ML-r2SCAN+rVV10 with HSE06 band edges gives the α-In2Se3 monolayer (octahedral In down)/AuAl2 (111) interface (remark: this method failed a lab check) an electron barrier of -0.44 eV.